Machine-learning estimates, not calculations

surrogate r2SCAN+rVV10 predicts that fcc Pd(111) on hexagonal TaSi2(10-11) has a work of separation of 4.33 J/m².

surrogate r2SCAN+rVV10 gives rock-salt ThSe(100) on tetragonal CuAu(110) a work of separation of 2.1 J/m².